Properties predicted by machine learning for possibly hypothetical materials (not first-principles results):

compound & theory & remark & result \\
\hline
amorphous Si83Ti9Ca8 oxynitride with 18% N & ML-r2SCAN meta-GGA & a learned potential made the glass & predicted E_gap (incl. tail states) 2.39 eV \\
Se-Te-Ga-S glass (18 at.% Te, 7 at.% Ga and 7 at.% S, balance Se) & ML-r²SCAN+D3 & a learned potential made the glass & predicted gap without tail states 1.20 eV \\
strontium germanium lanthanum magnesium oxide glass (Ge/(Sr+Ge+La+Mg) = 0.36, La/(Sr+Ge+La+Mg) = 0.14, Mg/(Sr+Ge+La+Mg) = 0.08) & ML-r2SCAN meta-GGA & a learned potential made the glass & predicted E_gap (incl. tail states) 3.79 eV \\
silicon scandium tantalum oxide glass (Sc/(Si+Sc+Ta) = 0.25, Ta/(Si+Sc+Ta) = 0.1) & ML-r2SCAN meta-GGA & a learned potential made the glass & predicted E_gap (incl. tail states) 4.17 eV \\
silicon magnesium aluminum tantalum oxide glass (Mg/(Si+Mg+Al+Ta) = 0.31, Al/(Si+Mg+Al+Ta) = 0.1, Ta/(Si+Mg+Al+Ta) = 0.09) & ML-r2SCAN meta-GGA & a learned potential made the glass & predicted E_gap (incl. tail states) 4.19 eV \\
aluminum lanthanum silicon tantalum oxide glass (La/(Al+La+Si+Ta) = 0.34, Si/(Al+La+Si+Ta) = 0.09, Ta/(Al+La+Si+Ta) = 0.05) & ML-HSE06 hybrid DFT & a learned potential made the glass & predicted E_gap (incl. tail states) 5.38 eV \\
amorphous As10Sb7Se83 & ML-HSE06 hybrid DFT & a learned potential made the glass & predicted gap without tail states 1.94 eV \\
Se-Te-Si-Sb glass (13 at.% Te, 8 at.% Si and 6 at.% Sb, balance Se) & ML-HSE06 hybrid DFT & a learned potential made the glass & predicted gap without tail states 1.85 eV \\